Predictions of a model fitted to DFT for possibly hypothetical materials

formula & space group & case & theory & ionisation energy [eV] \\
\hline
RhPSe & P21/c & (11-3) surface, from the bulk band edges & ML-HSE06 & 5.62 \\